Estimates for ideal, clean interfaces

ML-estimated r2SCAN+rVV10 run on Hf (0001)–cubic perovskite-type SrMoO3 (110) interface (remark: this method has passed no lab check, and failed one on pairs that react) finished: ideal work of separation = 3.41 J m⁻²
ML-estimated r2SCAN+rVV10 run on Fe (100)/CuCrO2 (01-12) stack (remark: this method failed a lab check: work of separation) finished: ideal work of separation = 1.74 J m⁻²
ML-estimated r2SCAN+rVV10 run on Ti3O (10-10)/BeSiN2 (010) stack (remark: this method failed a lab check: work of separation) finished: ideal work of separation = 3.8 J m⁻²
ML-estimated r2SCAN+rVV10 run on PtAl (111)/LiGa (111) stack finished: ideal work of separation = 2.37 J m⁻²
ML-estimated r2SCAN+rVV10 run on P6/mmm YGa2(10-11) on P-4m2 Ga2AsP(100) [zincblende (110)] (remark: this method failed a lab check: work of separation) finished: ideal work of separation = 1.47 J m⁻²
ML-estimated r2SCAN+rVV10 run on SrPd2 (111)/SnO2 (101) stack (remark: this method failed a lab check: work of separation) finished: ideal work of separation = 2 J m⁻²
ML-estimated r2SCAN+rVV10 run on Nb2Se3 (10-1)/fcc Co (100) stack finished: ideal work of separation = 1.68 J m⁻²
ML-estimated r2SCAN+rVV10 run on Ce(111) on Mo2N(101) (anti-anatase structure) (remark: this method has passed no lab check, and failed one on pairs that react) finished: ideal work of separation = 3.71 J m⁻²
ML-estimated r2SCAN+rVV10 run on Cmcm TaB(001) on R-3m Ti8C5(01-12) finished: ideal work of separation = 4.2 J m⁻²
ML-estimated r2SCAN+rVV10 run on α-W (110)/BiPO4 (10-10) stack (remark: this method failed a lab check: work of separation) finished: ideal work of separation = 1.68 J m⁻²
ML-estimated r2SCAN+rVV10 run on Al (111)–B-terminated aluminium diboride-type ScB2 (0001) interface (remark: this method has passed no lab check, and failed one on pairs that react) finished: ideal work of separation = 3.65 J m⁻²
ML-estimated r2SCAN+rVV10 run on Ti3AlC2 (0001)/Zr5Ge3 (0001) stack finished: ideal work of separation = 3.69 J m⁻²
ML-estimated r2SCAN+rVV10 run on Ru (10-10)/Ru2B3 (10-11) stack finished: ideal work of separation = 5.14 J m⁻²
ML-estimated r2SCAN+rVV10 run on GaAs (110)/K2SO4 (100) stack finished: ideal work of separation = 0.27 J m⁻²
ML-estimated r2SCAN+rVV10 run on TiNiSn (100)/hexagonal CuAlO2 (10-10) stack finished: ideal work of separation = 1 J m⁻²
ML-estimated r2SCAN+rVV10 run on Pnma PdGe(111) on R3m NiS(02-21) finished: ideal work of separation = 1.66 J m⁻²
ML-estimated r2SCAN+rVV10 run on KCuO2 (010)/ZnCN2 (110) stack finished: ideal work of separation = 0.27 J m⁻²
ML-estimated r2SCAN+rVV10 run on LaSb (100)/ZrMo2 (111) stack finished: ideal work of separation = 2.44 J m⁻²
ML-estimated r2SCAN+rVV10 run on P4/nmm BiOBr(001) on Fm-3m LiCl(100) finished: ideal work of separation = 0.18 J m⁻²
ML-estimated r2SCAN+rVV10 run on cubic TaN (100)/AlGaN2 (110) [wurtzite (10-10)] stack (remark: this method failed a lab check: work of separation) finished: ideal work of separation = 2.32 J m⁻²
ML-estimated r2SCAN+rVV10 run on PbTe (111)/PtO2 (010) stack finished: ideal work of separation = 1.16 J m⁻²
ML-estimated r2SCAN+rVV10 run on TaAs (101)/B6P (01-12) stack (remark: this method failed a lab check: work of separation) finished: ideal work of separation = 2.67 J m⁻²
ML-estimated r2SCAN+rVV10 run on R32 Ni3Se2(10-11) on C2/m CoGe(110) finished: ideal work of separation = 1.84 J m⁻²
ML-estimated r2SCAN+rVV10 run on Fm-3m Pt(110) on Fm-3m Co2FeAl(110) finished: ideal work of separation = 4.85 J m⁻²
ML-estimated r2SCAN+rVV10 run on Sr (111)–anti-CdI2-type Ta2C (01−12) interface (remark: this method has passed no lab check, and failed one on pairs that react) finished: ideal work of separation = 2.01 J m⁻²
ML-estimated r2SCAN+rVV10 run on PtSi (011)/Sr3P4 (010) stack (remark: this method failed a lab check: work of separation) finished: ideal work of separation = 1.31 J m⁻²
ML-estimated r2SCAN+rVV10 run on Ca (111)/Ni2B (101) stack finished: ideal work of separation = 2.9 J m⁻²
ML-estimated r2SCAN+rVV10 run on Mn2Au (103)/TmN (100) stack (remark: this method failed a lab check: work of separation) finished: ideal work of separation = 2 J m⁻²
ML-estimated r2SCAN+rVV10 run on ScAl3C3 (0001)/OsSb2 (010) stack finished: ideal work of separation = 2.76 J m⁻²
ML-estimated r2SCAN+rVV10 run on Au (111)/BaCu2O2 (112) stack (remark: this method failed a lab check: work of separation) finished: ideal work of separation = 1.14 J m⁻²
ML-estimated r2SCAN+rVV10 run on W2C (101)/PtCoO2 (01-12) stack finished: ideal work of separation = 3.3 J m⁻²
ML-estimated r2SCAN+rVV10 run on R-3m PtCoO2(0001) on R-3m CaGa2As2(10-14) (remark: this method failed a lab check: work of separation) finished: ideal work of separation = 3.18 J m⁻²